Neural-network predictions for known or invented materials (not calculations):

ML-r²SCAN with HSE06 band edges gives AuGa2/germanium (110) (remark: this method failed a lab check) an Ec − EF at the interface of 0.69 eV.

ML-r²SCAN with HSE06 band edges gives VPd2 on BAs(001) (remark: this method failed a lab check) an Ec − EF at the interface of 1.36 eV.

ML-r²SCAN with HSE06 band edges gives Mo3Si on 3C-SiC(001) (remark: this method failed a lab check) an Ec − EF at the interface of 0.51 eV.

ML-r²SCAN with HSE06 band edges gives MgCu2/silicon (111) (remark: this method failed a lab check) an Ec − EF at the interface of 0.51 eV.